Estimated by a model fitted to DFT

* θ-Al2O3, vacancy-mediated Cd_Al (V_Al partner) in charge state -4: surrogate r2SCAN hopping barrier for long-range diffusion 2.51 eV
* zinc-blende ZnTe, substitutional Ta on the Zn site adjacent to C occupying one Te site: ML-predicted HSE06 charge-conserving binding energy for C_Te(0) + Ta_Zn(+1) → C_Te–Ta_Zn(+1) 0.57 eV
* diamond cubic Si in Fd-3m, B on Si's site next to Ti on Si's site: ML-estimated HSE06 binding energy of the complex formed via B_Si(-1) + Ti_Si(0) → B_Si–Ti_Si(-1) 0.15 eV
* MgO in Fm-3m, B atom at an interstitial site in charge state +1, rock-salt: estimated r2SCAN kinetic barrier to long-range diffusion 1.67 eV
* Hf0.5Zr0.5O2 in hafnia's polar orthorhombic form, with Hf and Zr in alternate (001) planes, K on Zr's site next to Y on Hf's site: surrogate HSE06 binding energy in the neutral charge state 0.73 eV
* HfO2 in Pca21, Hf at a site normally held by O as a nearest neighbour of a single Y atom replacing Hf: ML-predicted HSE06 (remark: shallow levels aren't counted) 0/-1 level, VBM-referenced 4.03 eV
* wurtzite ZnO, Te on the O site beside a Sn_Zn substitution: estimated HSE06 (remark: shallow levels aren't counted) energy of the +2/+1 transition above the valence band top 2.38 eV
* C in Fd-3m, Li at an interstitial site adjacent to the Au-on-C substitution: ML-predicted HSE06 binding energy for E_F pinned at mid-gap 3.41 eV
* 4H-SiC in P63mc, complex of an In_C substitution and substitutional N on the C sublattice: ML-HSE06 binding energy of the complex formed via In_C(-1) + N_C(+1) → In_C–N_C(0) 0.82 eV
* zinc-blende ZnSe, -2 state of S_i: ML-predicted r2SCAN migration barrier 1.06 eV
* ZrO2, W interstitial carrying total charge +4, monoclinic: surrogate r2SCAN migration energy 2.39 eV
* anatase TiO2, C on Ti's site next to interstitial Fe: ML-HSE06 binding energy (positive if they attract) (Fermi level at the host's own trapped hole's level) 1.01 eV